Surrogate-model predictions

| Crystal | Symmetry | Case | Functional | Migration barrier [eV] |
|---|---|---|---|---|
| wurtzite beryllia | - | interstitial Y (Y_i) diffusion, +3 charge state | ML-predicted HSE06 hybrid DFT | 2.2 |
| Si2N2O | Cmc21 | Te migration by the vacancy mechanism, orthorhombic, on N's site, paired with a vacancy of N, charge +2 | surrogate r2SCAN meta-GGA | 4.48 |
| bixbyite yttrium(III) oxide | - | interstitial Ar (Ar_i) diffusion, neutral | estimated r2SCAN meta-GGA | 1.71 |
| diamond-cubic carbon | - | interstitial Be (Be_i) diffusion, +2 charge state | ML-estimated r2SCAN meta-GGA | 1.35 |